{"compound": "Pt3Sn(111) on V-ended V2AlC(0001) (211 MAX structure)", "method": "ML-r2SCAN+rVV10", "remark": "this method failed a lab check", "interfacial work of separation [J m-2]": 4.97}
{"compound": "SnAlCuSe₄", "space_group": "I-4", "system": "Pd substitutional on Sn (PdSn)", "method": "ML-r2SCAN+rVV10 with HSE06 band edges", "remark": "further charges may be stable", "trap level Et − Ev (+/0) [eV]": 0.33}
{"compound": "amorphous As37Ge18Te27Se18", "method": "ML-r2SCAN+rVV10", "remark": "a learned potential made the glass", "E-modulus [GPa]": 21.6}
{"compound": "amorphous Al₀.₄₃Mg₀.₄₂Si₀.₁₅Ox", "method": "an ML model of a learned potential", "density [g cm⁻³]": 2.79}
{"compound": "cubic ErAs(100)/cubic IrP₃(100)", "method": "ML-r2SCAN+rVV10", "remark": "this method failed a lab check", "interfacial work of separation [J m-2]": 1.26}
{"compound": "P₂NiGe", "space_group": "Fm-3m", "method": "ML-r²SCAN", "formation energy per atom [eV atom⁻¹]": -0.02}
{"compound": "W₃InMn₂Se₈", "space_group": "R-3m", "method": "ML-r²SCAN", "formation energy per atom [eV atom⁻¹]": -0.55}
{"compound": "NaTaO₃/KTaO₃ heterojunction, coherently strained to (001)-oriented Sr₀.₅Ca₀.₅TiO₃", "method": "an ML model of a dielectric-dependent hybrid+SOC", "remark": "this method failed a lab check", "Ec(KTaO₃) - Ec(NaTaO₃) [eV]": -0.49}
{"compound": "InZn₂CuTe₂Se₂", "space_group": "C2", "system": "300 K", "method": "ML-r2SCAN+rVV10", "isotopically pure lattice thermal conductivity [W/m·K]": 7.4}
{"compound": "In₀.₂₅Ga₀.₇₅As₀.₆₂₅P₀.₃₇₅/ZnCdS (Zn fraction 0.4375) heterojunction, coherently strained to (001)-oriented GaAs", "method": "ML-HSE06+SOC", "remark": "this method failed a lab check", "Ev(In₀.₂₅Ga₀.₇₅As₀.₆₂₅P₀.₃₇₅) - Ev(Zn₀.₄₃₇₅Cd₀.₅₆₂₅S) [eV]": 1.34}
{"compound": "orthorhombic Pd₂B(010)/orthorhombic Ag₂SiO₃(001)", "method": "ML-r2SCAN+rVV10", "remark": "this method failed a lab check", "interfacial work of separation [J m-2]": 1.94}
{"compound": "VCeO₃", "space_group": "C2/c", "method": "ML-r2SCAN+U, with HSE06's ε∞", "low-frequency dielectric constant": 23.6}
{"compound": "Ca(111) on a HfSi(111) substrate", "method": "ML-r2SCAN+rVV10", "remark": "this method failed a lab check", "interfacial work of separation [J m-2]": 1.90}
{"compound": "amorphous Ge22Se78", "method": "an ML model of a learned potential", "density [g cm⁻³]": 3.93}
{"compound": "LaLi₂CsI₆", "space_group": "R-3", "method": "ML-r2SCAN+rVV10", "predicted Eg [eV]": 3.60}
{"compound": "Pm-3m Cu3Au(100) on P42/mnm TiO2(110)", "method": "ML-r2SCAN+rVV10", "remark": "this method failed a lab check", "interfacial work of separation [J m-2]": 1.25}